1. bismuth(0001)–bismuth oxide (−101) interface: ML-r2SCAN+rVV10 with HSE06 band edges n-SBH 1.7 eV
2. Li2LaBiSe4 [P2/m], temp. 300 K: ML-r2SCAN+rVV10 isotopically pure lattice thermal conductivity 1.1 W m-1 K-1
3. a-Ga20Te80: ML-HSE06 (remark: a learned potential made the glass) predicted band gap Eg excluding band-tail states 1.3 eV
4. AlAs7(100) surface [P2_13]: ML-r2SCAN+rVV10 surface energy per unit area 0.3 J/m2